## Tl2SrSiTe4 [I222]
ML-r²SCAN+rVV10 and r²SCAN results
max. coupling kt²: 3.51 %

## Cu2Zn3Sr2GeO8 [P4mm]
ML-r²SCAN and HSE06 results
max. coupling kt²: 3.06 %